| compound | space group | case | functional | remark | result |
|---|---|---|---|---|---|
| Cu₂In₂S₃Se | C2, #5 | vanadium substituting for In, growth conditions most conducive to defect formation | ML-r2SCAN with HSE06 band edges | further charges may be stable | defect formation energy with EF halfway between the VBM and CBM 0.75 eV |
| AsCaRb | P6₃/mmc, #194 | v_{As} center, growth conditions most conducive to defect formation | ML-r2SCAN with HSE06 band edges | further charges may be stable | defect formation energy with EF halfway between the VBM and CBM 0.65 eV |
| Sr2V2O7 | C2/m | S on O's site, in the growth that favours it most | ML-r2SCAN with HSE06 band edges | further charges may be stable | defect formation energy with EF halfway between the VBM and CBM 1.53 eV |
| CsTlCrO4 | P21/m | interstitial O, in the growth that favours it most | ML-r2SCAN with HSE06 band edges | further charges may be stable | defect formation energy with EF halfway between the VBM and CBM 1.68 eV |
| CuAlCl4 | P-42c | Al vacancy, in the growth that favours it most | ML-r2SCAN with HSE06 band edges | further charges may be stable | defect formation energy with EF halfway between the VBM and CBM 0.45 eV |
| SrGeN2 | P21/c | Y on Sr's site, in the growth that favours it most | ML-r2SCAN with HSE06 band edges | further charges may be stable | defect formation energy with EF halfway between the VBM and CBM 0.69 eV |
| cooperite (PtS) | - | Mgᵢ center, growth conditions most conducive to defect formation | ML-r2SCAN with HSE06 band edges | further charges may be stable | defect formation energy with EF halfway between the VBM and CBM 2.16 eV |
| Be₃CdSe₈Zn₄ | Cmm2, #35 | Ni_{Zn} center, growth conditions most conducive to defect formation | ML-r2SCAN with HSE06 band edges | further charges may be stable | defect formation energy with EF halfway between the VBM and CBM 0.43 eV |
| O₁₂PtTe₃Tl₂ | P-6, #174 | Nd_{Pt} center, growth conditions most conducive to defect formation | ML-r2SCAN with HSE06 band edges | further charges may be stable | defect formation energy with EF halfway between the VBM and CBM 2.51 eV |
| AsH₅IrSr₃ | P-6, #174 | v_{As} center, growth conditions most conducive to defect formation | ML-r2SCAN with HSE06 band edges | further charges may be stable | defect formation energy with EF halfway between the VBM and CBM 1.05 eV |
| Ca₂Li₂MgSn₂Te₆ | R3m, #160 | Brᵢ center | an ML model of the study of a defect (r2SCAN, against HSE06's band edges) | further charges may be stable | defect formation energy for a midgap Fermi level, minimized over the allowed atomic chemical potentials 1.82 eV |
| AgBr₃Pb₃Se₄Si | P6₃, #173 | Te_{Se} center | an ML model of the study of a defect (r2SCAN, against HSE06's band edges, with one trapped carrier's self-interaction removed) | further charges may be stable | defect formation energy for a midgap Fermi level, minimized over the allowed atomic chemical potentials 0.16 eV |
| As₄SiSnZn₂ | I-4, #82 | Hᵢ center | an ML model of the study of a defect (r2SCAN, against HSE06's band edges) | further charges may be stable | defect formation energy for a midgap Fermi level, minimized over the allowed atomic chemical potentials 1.78 eV |
| Y4Al2O9 | P21/c | interstitial H, in the growth that favours it most | ML-r2SCAN with HSE06 band edges | further charges may be stable | defect formation energy with EF halfway between the VBM and CBM 0.76 eV |
| MgN₅PSnZn₂ | P2₁, #4 | Gd_{Sn} center | an ML model of the study of a defect (r2SCAN+rVV10, against HSE06's band edges, with one trapped carrier's self-interaction removed) | further charges may be stable | defect formation energy for a midgap Fermi level, minimized over the allowed atomic chemical potentials 1.36 eV |
| BiNdO₃ | Pnma, #62 | v_{O} center, growth conditions most conducive to defect formation | ML-r2SCAN with HSE06 band edges | further charges may be stable | defect formation energy with EF halfway between the VBM and CBM 1.75 eV |
| O₆ScY₃ | Cmc2₁, #36 | Lu_{Sc} center, growth conditions most conducive to defect formation | ML-r2SCAN with HSE06 band edges | further charges may be stable | defect formation energy with EF halfway between the VBM and CBM 0.20 eV |
| La2MgTiO6 | P21/c | interstitial H, in the growth that favours it most | ML-r2SCAN with HSE06 band edges | further charges may be stable | defect formation energy with EF halfway between the VBM and CBM 0.91 eV |
| MgBeSe2 | I-42d | interstitial Mg, in the growth that favours it most | ML-r2SCAN with HSE06 band edges | further charges may be stable | defect formation energy with EF halfway between the VBM and CBM 2.27 eV |
| I₃S₄Ti | P-43m, #215 | v_{I} center | an ML model of the study of a defect (r2SCAN, against HSE06's band edges) | further charges may be stable | defect formation energy for a midgap Fermi level, minimized over the allowed atomic chemical potentials 0.82 eV |
| MgN₂Sn | R-3m, #166 | Ni_{Sn} center | an ML model of the study of a defect (r2SCAN+rVV10, against HSE06's band edges, with one trapped carrier's self-interaction removed) | further charges may be stable | defect formation energy for a midgap Fermi level, minimized over the allowed atomic chemical potentials 2.05 eV |
| HfO₃Sr | I4/mcm, #140 | Coᵢ center | an ML model of the study of a defect (r2SCAN, against HSE06's band edges) | further charges may be stable | defect formation energy for a midgap Fermi level, minimized over the allowed atomic chemical potentials 3.25 eV |
| C₂₀H₄₂S₂ | R-3, #148 | H_{S} center, growth conditions most conducive to defect formation | ML-r2SCAN with HSE06 band edges | further charges may be stable | defect formation energy with EF halfway between the VBM and CBM 1.33 eV |
| YSc2N3 | P-3m1 | Fe on Y's site, in the growth that favours it most | ML-r2SCAN with HSE06 band edges | further charges may be stable | defect formation energy with EF halfway between the VBM and CBM 2.13 eV |
| GeO₈Ti₃ | C222, #21 | Ta_{Ti} center, growth conditions most conducive to defect formation | ML-r2SCAN with HSE06 band edges | further charges may be stable | defect formation energy with EF halfway between the VBM and CBM -1.16 eV |
| Bi₂ClHoSe₄ | P4/mmm, #123 | v_{Ho} center, growth conditions most conducive to defect formation | ML-r2SCAN with HSE06 band edges | further charges may be stable | defect formation energy with EF halfway between the VBM and CBM 1.75 eV |
| Ba₃S₅Ti | I4/mcm, #140 | Nb_{Ti} center, growth conditions most conducive to defect formation | ML-r2SCAN+rVV10 with HSE06 band edges | further charges may be stable | defect formation energy with EF halfway between the VBM and CBM 0.29 eV |
| GePdS₃ | C2/m, #12 | Pt_{Pd} center, growth conditions most conducive to defect formation | ML-r2SCAN+rVV10 with HSE06 band edges | further charges may be stable | defect formation energy with EF halfway between the VBM and CBM 0.72 eV |
| HgCd7Te8 | F-43m | Hg vacancy, in the growth that favours it most | ML-r2SCAN+rVV10 with HSE06 band edges | further charges may be stable | defect formation energy with EF halfway between the VBM and CBM 1.24 eV |
| AlGaO₃ | C2/m, #12 | Be_{Al} center, growth conditions most conducive to defect formation | ML-r2SCAN with HSE06 band edges | further charges may be stable | defect formation energy with EF halfway between the VBM and CBM 1.11 eV |
| CdZnSe2 | P-4m2 | La on Cd's site, in the growth that favours it most | ML-r2SCAN+rVV10 with HSE06 band edges | further charges may be stable | defect formation energy with EF halfway between the VBM and CBM 1.09 eV |
| IInTe | P2₁/c, #14 | Mg_{In} center | an ML model of the study of a defect (r2SCAN+rVV10, against HSE06's band edges, with one trapped carrier's self-interaction removed) | further charges may be stable | defect formation energy for a midgap Fermi level, minimized over the allowed atomic chemical potentials 0.87 eV |